Surrogate-model predictions

Rh(100) on an YCuS₂(100) substrate
functional: surrogate r²SCAN+rVV10
remark: this method failed a lab check: work of separation
W_sep: 2.2 J m⁻²

PbBr₂(001) on a BaGeF₆(112̄0) substrate
functional: surrogate r²SCAN+rVV10
W_sep: 0.2 J m⁻²

Zr₅Ge₃(101̄0) on a Li₂Te(110) substrate
functional: surrogate r²SCAN+rVV10
remark: this method failed a lab check: work of separation
W_sep: 1.4 J m⁻²

NiSi(011) on a V₂AlC(0001) substrate
functional: surrogate r²SCAN+rVV10
W_sep: 4.3 J m⁻²

Co₂FeAl(110) on a Ta₂GaC(0001) substrate
functional: surrogate r²SCAN+rVV10
W_sep: 5.1 J m⁻²

Fm-3m SrS(100) on Pm-3m RbGeI3(100)
functional: surrogate r²SCAN+rVV10
W_sep: 0.3 J m⁻²

Fm-3m TiC(100) on C2/m TiO(20-1)
functional: surrogate r²SCAN+rVV10
W_sep: 4 J m⁻²

In(101) on a LuIr₂(111) substrate
functional: surrogate r²SCAN+rVV10
W_sep: 2.7 J m⁻²